Crystal  Space group  Method  Electronic contribution to the dielectric constant
Cd5Zn2Mg2S9  C2  ML-r2SCAN and r2SCAN+rVV10  5.03
Si5O(AsO4)6  R-3  ML-hybrid DFT (HSE06)  2.67